Machine-learning estimates, not calculations

## monoclinic ZrO2 [P21/c], Ag on Zr's site next to interstitial Li
surrogate HSE06 results
neutral complex dissociation energy: 4.97 eV

## SiC [F-43m], interstitial Re diffusion, 3C, charge +1
ML-r2SCAN results
long-range migration barrier: 2.35 eV

## Hf0.5Zr0.5O2 in hafnia's polar orthorhombic form, with Hf and Zr in alternate (001) planes, copper atom occupying a hafnium site paired with strontium on the hafnium site
surrogate HSE06 results
Fermi-level-dependent binding energy at the conduction band's bottom: -0.55 eV

## sapphire (Al2O3), nearest-neighbor pair of interstitial hydrogen and substitutional iron on the aluminum sublattice
ML-HSE06 results
binding energy (positive if they attract) (Fermi level at the valence band's top): -0.78 eV

## CuAu-I ordered InGaAs2, nearest-neighbour configuration of the Ta_In substitutional defect and the Sc_Ga substitutional defect, an ordered alloy
estimated HSE06 results
binding energy with pair and constituents neutral: 0.07 eV

## cubic diamond (C), defect pair of an interstitial vanadium atom and substitutional As
estimated HSE results
remark: shallow levels aren't counted
transition level above valence band (0/-1): 5.17 eV

## ZrSiO4 [I41/amd], first-neighbour pair formed by As substituting for Si and N at a site normally held by O
surrogate HSE06 results
remark: shallow levels aren't counted
transition level above valence band (+2/+1): 1 eV

## anatase TiO2 [I41/amd], Zn on Ti's site next to interstitial Cu
ML-predicted HSE06 results
association energy for Zn_Ti(-2) + Cu_i(+1) → Zn_Ti–Cu_i(-1): 0.56 eV

## silicon, Pt on Si's site next to interstitial Mn
ML-HSE06 results
energy released by the reaction Pt_Si(-1) + Mn_i(+1) → Pt_Si–Mn_i(0): 1.45 eV

## rutile SnO2 [P42/mnm], Be on Sn's site next to P on O's site
estimated HSE06 results
binding energy for Be_Sn(0) + P_O(+3) → Be_Sn–P_O(+3): 5.6 eV

## GaSb [F-43m], Ta(i), q = +2, zinc-blende
estimated r2SCAN results
migration barrier: 1.57 eV

## Y3Al5O12, Sn interstitial in charge state 0, garnet
ML-predicted r2SCAN results
energy barrier for diffusion (excluding formation): 0.71 eV

## w-AlN, W_Al-Y_Al pair
ML-HSE06 results
binding energy, neutral complex from neutral partners: 0.27 eV

## BeO [P63mc], diffusing C interstitials in charge state 0, wurtzite
ML-estimated r2SCAN results
migration barrier: 1.62 eV

## gallium nitride, vanadium interstitial next to Ga-site Ca
ML-HSE06 hybrid DFT results
binding energy (positive if they attract) (between neutral defects): 3.37 eV

## rhombohedral LaAlO3 [R-3c], Si_Al substitution beside gallium replacing an aluminum atom
estimated HSE06 results
pair binding energy for a Fermi level at the valence band's top: 0 eV

## polar orthorhombic HfO2 [Pca21], cadmium on the hafnium site next to a Si_Hf substitution
surrogate HSE06 results
reaction energy gain for Cd_Hf(-2) + Si_Hf(0) → Cd_Hf–Si_Hf(-2): 0.54 eV

## 2H-WS2, Cl on the S sublattice immediately neighbouring interstitial Cr
surrogate HSE06 results
remark: shallow levels aren't counted
ε(+2/+1) − E_V: 0.35 eV

## bixbyite In2O3, complex of substitutional S on the O site and the In monovacancy at nearest-neighbour separation
ML-estimated HSE06 results
charge-conserving binding energy for S_O(+4) + v_In(+1) → S_O–v_In(+5): 6.71 eV

## β-Ga2O3, nearest-neighbor pair of carbon substituting for gallium and aluminum on the gallium site
surrogate HSE06 results
binding energy evaluated at the conduction band's bottom: 0.05 eV

## tetragonal SnO, complex of F on the O site and a Na_i interstitial
ML-HSE06 results
binding energy (positive if they attract) (F_O(+1) + Na_i(+1) → F_O–Na_i(+2)): -0.17 eV

## germanium, +3 state of Mo(Ge) diffusing via V(Ge)
ML-predicted r2SCAN results
energy barrier for diffusion (excluding formation): 1.6 eV

## Sc2O3, Fe substituting Sc and migrating via a Sc vacancy with charge -3, bixbyite
estimated r2SCAN results
hopping barrier for long-range diffusion: 2.27 eV

## wurtzite ZnO [P63mc], nearest-neighbor pair of Nb in place of one Zn atom and a Mg_Zn substitution
surrogate HSE06 results
stabilization energy of the pair in Mg_Zn(0) + Nb_Zn(+1) → Mg_Zn–Nb_Zn(+1): 0.01 eV